Machine-learning estimates, not calculations

compound	method	remark	W_sep [J/m2]
P6₃/mmc Ti₃Al(0001)/P2₁/m ZrTe₃(001) junction	ML-predicted r2SCAN+rVV10	-	1.86
P6₃/mmc Ti(0001)/I4/mmm Y₂BiO₂(103) junction	ML-predicted r2SCAN+rVV10	-	2.59
RuAl(110) in contact with Ta₂O₅(100)	ML-predicted r2SCAN+rVV10	this method failed a lab check: a work of adhesion's change between two substrates	1.5
Fm3̄m HoS(100)/Imm2 Cu₂SnTe₃(010) junction	ML-predicted r2SCAN+rVV10	-	0.84
P6₃/mmc Os(0001)/P6/mmm LaGa₂(0001) junction	ML-predicted r2SCAN+rVV10	-	3.84
P6₃/mmc Pt₂B(0001)/P6₃/mmc WB₂(101̄2) junction	ML-predicted r2SCAN+rVV10	-	3.65
I4/mmm ZrAl₃(001)/Fm3̄m TiC(100) junction	ML-predicted r2SCAN+rVV10	-	2.24
P63mc InN(11-20) on Pm-3m PbTiO3(110)	ML-predicted r2SCAN+rVV10	-	1.4
I41md TaP(101) on P42/mnm RuO2(110)	ML-predicted r2SCAN+rVV10	-	2.88
P6₃/mmc Tl(101̄1)/Pm3̄n Cr₃Si(110) junction	ML-predicted r2SCAN+rVV10	-	2.38
Na(110) in contact with WSi-terminated W₅Si₃(110)	ML-predicted r2SCAN+rVV10	this method has passed no lab check, and failed one on pairs that react	1.5
I41md NbP(001) on Pnma Ni3B(001)	ML-predicted r2SCAN+rVV10	-	4.64
P63/mmc Zr(10-11) on Pm-3m YPt3(110)	ML-predicted r2SCAN+rVV10	-	5.47
Pm3̄m CoAl(100)/P3̄m1 TiSe₂(0001) junction	ML-predicted r2SCAN+rVV10	-	2.52